ML estimates for known or invented materials (not calculations):

| crystal | space group | system | functional | remark | result |
|---|---|---|---|---|---|
| BaCu2SiNi7S6 | Ama2 | - | ML-HSE06 hybrid DFT | - | estimated band gap 0.0 eV |
| N24OsRh23 | Cmmm | - | ML-r2SCAN meta-GGA | - | formation energy 0.1 eV/atom |
| YMn16Ga12Sn6 | P6/mmm | - | ML-r2SCAN meta-GGA | - | formation energy -0.1 eV/atom |
| BaPt3O7 | R-3 | - | ML-r²SCAN+rVV10 | - | shear modulus 36 GPa |
| Na3La2NpTe6 | P6/mmm | - | ML-r²SCAN+rVV10 | - | estimated band gap 1.2 eV |
| Ag2GeTeO6 | P-31c | P on Ge's site | ML-HSE06 hybrid DFT | further charges may be stable | transition level above valence band (+1/0) 1.8 eV |
| Nb9PuO25 | C2 | - | ML-HSE06 hybrid DFT | - | hole mass 8 m_e |
| ZrWTeO8 | P2 | - | ML-r2SCAN meta-GGA | - | bulk modulus 102 GPa |
| Ca2Mg2GeSi | P4mm | substitutional B on the Si site | ML-HSE06 hybrid DFT | further charges may be stable | transition level above valence band (0/-1) 0.0 eV |
| amorphous SiO2/HfO2 with an oxide layer of 75% Pr and 25% Ho | - | - | ML-r2SCAN meta-GGA | a learned potential made the glass; this method failed a lab check; the HfO2 is largely crystalline | threshold shift -0.55 V |
| MgCa2Br6 | R-3 | at 300 K | ML-r²SCAN+U | - | isotopically pure lattice thermal conductivity 1.2 W/(m K) |
| Li3Mg2F7 | Cmc21 | - | ML-r2SCAN meta-GGA | - | static dielectric constant 7 |
| MnAgAu2 | Cmmm | - | ML-r2SCAN meta-GGA | - | formation energy -0.2 eV/atom |
| Na4Zr3S8 | P4132 | - | ML-r2SCAN meta-GGA | - | bulk modulus 41 GPa |
| Ba2La2O5 | Pnma | - | ML-r²SCAN+rVV10 | - | formation energy -3.3 eV/atom |
| Cs6GaSb3 | P21/m | (10-1) surface | an ML model of the study of adsorption in HSE06+D4 (starting from r²SCAN's structures) | - | adsorption energy of H2O by HSE06+D4 -0.6 eV |
| CdSe/In0.8125Al0.0625Ga0.125As heterojunction, strained to InAs (001) | - | - | ML-HSE06 with spin–orbit coupling | this method failed a lab check | hole barrier from the first layer into the second -0.8 eV |
| SrAlGaAgF12 | P-3 | - | ML-r2SCAN meta-GGA | - | hole mass 14 m_e |
| C2/m TiO(20-1) on Fm-3m SrS(100) | - | - | ML-r²SCAN+rVV10 with HSE06 band edges | this method failed a lab check | electron barrier 0.3 eV |
| Li5SbO5 | C2/m | (001) face, from the bulk band edges | ML-HSE06 hybrid DFT | - | ionization potential 5.6 eV |
| In0.1875Al0.8125Sb/In0.6875Ga0.3125As0.4375Sb0.5625 on InP(001) | - | - | ML-HSE06 with spin–orbit coupling | this method failed a lab check | electron barrier from the first layer into the second -0.6 eV |
| V4C3S2 | P-3m1 | (0001) face | ML-r2SCAN meta-GGA | - | surface energy 0.1 J/m2 |
| orthorhombic TiSi (001) on an orthorhombic KAuO2 (011) substrate | - | - | ML-r²SCAN+rVV10 with HSE06 band edges | this method failed a lab check | electron barrier 0.8 eV |
| Pt2Sb3 | I4/mmm | - | ML-r2SCAN meta-GGA | - | shear modulus 33 GPa |
| Rb2SrZrF8 | Cmme | F vacancy | ML-DD-RSH-CAM | further charges may be stable | transition level above valence band (0/-1) 9.3 eV |
| amorphous SiO2/HfO2 stack with a layer of tin oxide at a cation areal density of 3.6×10¹⁴ cm⁻² | - | - | ML-r2SCAN meta-GGA | a learned potential made the glass; this method failed a lab check; the HfO2 is largely crystalline | threshold shift -0.02 V |
| Pt3Sn(111) on Sc2O3(110) (bixbyite structure) | - | - | ML-r²SCAN+rVV10 with HSE06 band edges | - | electron barrier 2.9 eV |
| Mg2Cu3O5 | Cmmm | diffusion of interstitial Mg, ion charge: 2, path: the easiest | ML-HSE06 on a learned potential's paths | - | migration barrier 0.9 eV |
| Tl4B9Se9 | P-1 | (010) face, from the bulk band edges | ML-HSE06 hybrid DFT | - | ionization potential 5.2 eV |
| RuSn7Si2 | P2/c | - | ML-r2SCAN meta-GGA | - | bulk modulus 64 GPa |
| ZrO2-SiO2-HfO2-TiO2 glass (22 mol% SiO2, 21 mol% HfO2 and 8 mol% TiO2, balance ZrO2) | - | - | ML-r²SCAN+rVV10 | a learned potential made the glass | Young's modulus 118 GPa |
| Co3SeF5 | P-1 | - | ML-r²SCAN+U | - | shear modulus 26 GPa |